Surrogate-model predictions

Compound & Method & Remark & Work of separation W_sep [J m⁻²] \\
\hline
Pm-3m LaB6(111) on P4/mmm NbIr(100) & estimated r²SCAN+rVV10 & - & 3.2 \\
C15 PrMg2 (110)/monoclinic HfS3 (001) & estimated r²SCAN+rVV10 & this method failed a lab check: work of separation & 2.1 \\